Machine-learning estimates, not calculations

Task: estimate the ML-HSE06 result for one Cd atom in place of a host Hf atom adjacent to one Ta atom in place of a host Hf atom in monoclinic HfO2 (remark: shallow levels aren't counted).
Answer: ε(-2/-3) − E_V 5.6 eV

Q: What does ML-estimated HSE06 give for Be on Ga's site next to Sc on In's site in crystalline InGaZnO4, with Ga and Zn ordered in rows?
A: The binding energy (positive if they attract) (between neutral defects) is 0.02 eV.

Task: estimate the ML-predicted HSE06 result for substitutional boron on the carbon sublattice next to a carbon vacancy in diamond.
Answer: binding energy for B_C(-1) + v_C(+1) → B_C–v_C(0) 3.13 eV

Task: estimate the ML-HSE06 result for the 1NN complex of Cu at an interstitial site with Sc substituting for Al in alpha-Al2O3.
Answer: binding energy (positive if they attract) (Sc_Al(0) + Cu_i(-1) → Sc_Al–Cu_i(-1)) 1.26 eV

Task: estimate the estimated HSE06 result for W on Zr's site next to Y on Zr's site in monoclinic ZrO2 in P21/c.
Answer: binding energy for E_F pinned at mid-gap 0.58 eV

Q: What does estimated HSE06 give for a nearest-neighbor pair of substitutional Ge on the Mo sublattice and Ga on the Mo site in bulk 2H-MoS2?
A: The binding energy evaluated at the conduction band's bottom is -1.4 eV.

Q: What does ML-HSE06 give for the 1NN complex of a single Pt atom replacing Si with a single Cl interstitial in diamond cubic Si in Fd-3m (remark: shallow levels aren't counted)?
A: The +1/0 level, VBM-referenced is 0.58 eV.

Task: estimate the ML-HSE06 result for P on In's site next to interstitial Cu in zinc-blende InP.
Answer: binding energy for P_In(0) + Cu_i(+1) → P_In–Cu_i(+1) 0.72 eV